Estimates, from a fitted model

Columns: ML-estimated bulk modulus [GPa]; ML-estimated shear modulus [gigapascals]; ML-estimated formation enthalpy [eV/at.]; ML-estimated highest phonon frequency [meV]; ML-estimated average volume per atom [Å³]
SrYbSn0.24Ge3.76N7 [#186] | 150 79 -0.70 110 13.00
Sc6CuSiO12 | 180 74 -3.49 110 11.28
Hg(HO)2 | 29 11 -0.75 380 11.55
Al0.9177In0.0093Te | 28 15 -0.51 49 29.5
Gd2SO6 | 120 48 -3.02 140 12.37
Ba2SiPd6O10 | 130 41 -1.58 100 13.59
Cs0.98Rb0.02Pb2Br5 | 13 7.3 -1.26 19 33.9
GdRh3C0.8B0.2 | 190 71 -0.58 70 14.29